{"formula": "FeHfTaO6", "sg": "P4_2nm", "case": "(110) facet, from the bulk band edges", "xc": "ML-r²SCAN+U", "IP [eV]": 7.8}
{"formula": "Ba8InCr7F40", "sg": "P1", "case": "(001) surface, from the bulk band edges", "xc": "ML-r²SCAN+U", "IP [eV]": 6.2}
{"formula": "BaCu(SbO4)F", "sg": "P2_12_12_1", "case": "(001) facet, from the bulk band edges", "xc": "ML-r2SCAN", "IP [eV]": 4.9}
{"formula": "Li4TeO5", "sg": "P-1", "case": "(110) surface, from the bulk band edges", "xc": "ML-r2SCAN", "IP [eV]": 6.5}
{"formula": "Al7In6As12P", "sg": "F-43m", "case": "(110) surface, from the bulk band edges", "xc": "ML-r2SCAN", "IP [eV]": 5.3}
{"formula": "Hf2WO4(PO4)2", "sg": "Pbcn", "case": "(100) facet, from the bulk band edges", "xc": "ML-HSE06", "IP [eV]": 9.4}
{"formula": "C13H10ClN3O3", "sg": "P-1", "case": "(001) surface, from the bulk band edges", "xc": "ML-r²SCAN+rVV10", "IP [eV]": 5.6}
{"formula": "UWO6", "sg": "R-3", "case": "(11-23) facet, from the bulk band edges", "xc": "ML-HSE06", "IP [eV]": 9.2}